{"compound": "KCdPuCl₆", "space_group": "#163", "method": "ML-r2SCAN+U+rVV10", "hole mass [m_e]": 39}
{"compound": "Li₂SrGeO₄", "space_group": "#152", "method": "ML-HSE06 hybrid DFT", "predicted band gap [eV]": 5.80}
{"compound": "MnPd6In", "space_group": "P4/mmm", "method": "ML-r2SCAN meta-GGA", "bulk modulus [GPa]": 161}
{"compound": "Al₀.₆₉B₀.₂₈Ca₀.₀₃O₁.₄₈ glass", "method": "ML-r2SCAN with HSE06's shift", "remark": "a learned potential made the glass; this method failed a lab check", "predicted Tauc gap [eV]": 6.16}
{"compound": "Na₂PdC₂", "space_group": "#164", "system": "(10-10)-oriented surface", "method": "ML-r2SCAN meta-GGA", "ionization energy [eV]": 3.05}
{"compound": "SiGe (Ge content 90.625%)/SiSn (Sn content 3.125%) interface, (001) orientation, at the in-plane lattice constant of AlP", "method": "ML-HSE06 with spin–orbit coupling", "remark": "this method failed a lab check", "hole barrier from the first layer into the second [eV]": 0.84}
{"compound": "niobium strontium oxynitride glass (Sr/(Nb+Sr) = 0.07, N/(N+O) = 0.71)", "method": "ML-r2SCAN+rVV10", "remark": "a learned potential made the glass", "density [g/cm³]": 5.09}
{"compound": "cubic YSe (100)/monoclinic Pt₆Si₅ (001)", "method": "ML-r2SCAN+rVV10", "remark": "this method failed a lab check", "work of separation [J/m²]": 2.23}
{"compound": "Sc6Cu2Al", "space_group": "Immm", "system": "(001) surface", "method": "ML-r2SCAN meta-GGA", "work function [eV]": 3.28}
{"compound": "CoV gate on amorphous SiO₂", "method": "ML-r2SCAN meta-GGA", "remark": "a learned potential made the glass; this method failed a lab check", "effective work function [eV]": 4.04}
{"compound": "VN on top of CdZnTe₂ (001)", "method": "ML-r2SCAN with HSE06 band edges", "remark": "this method failed a lab check", "electron barrier [eV]": 0.83}
{"compound": "cubic CoSi (110)/cubic BaSnO₃ (110)", "method": "ML-r2SCAN+rVV10", "remark": "this method failed a lab check", "work of separation [J/m²]": 2.01}
{"compound": "Ir₃Mo gate on amorphous ZrO₂", "method": "ML-r2SCAN meta-GGA", "remark": "a learned potential made the glass; this method failed a lab check", "effective work function [eV]": 4.62}
{"compound": "Mg₂Ta₃Nb₆Ag", "space_group": "#129", "method": "ML-r2SCAN meta-GGA", "predicted band gap [eV]": 0.00}
{"compound": "Pm-3m ScAl3(110) on I4/mmm Ba2ZrO4(001)", "method": "ML-r2SCAN+rVV10 with HSE06 band edges", "remark": "this method failed a lab check", "electron barrier [eV]": 0.38}
{"compound": "MgCd₄S₅", "space_group": "#160", "system": "Ga-for-Mg substitution (GaMg)", "method": "ML-HSE06 hybrid DFT", "remark": "further charges may be stable", "transition level above valence band (+1/0) [eV]": 2.40}